| formula | space group | method | result |
|---|---|---|---|
| GdRhF6 | Fm-3m | ML-r2SCAN | cohesive energy of the solid 4.93 eV/atom |
| Hf6SnAs2Se3 | C2/m | ML-r²SCAN+rVV10 | second-order elastic constant C66 55.0 GPa |